Ho$_7$Cr$_3$Ni$_7$C$_{16}$ (R3m) / ML-HSE06 hybrid DFT (remark: 4f levels left out) / predicted E$_g$: 0.00 eV
Ra15CaCu8O24 (C2) / ML-HSE06 hybrid DFT / predicted E$_g$: 2.57 eV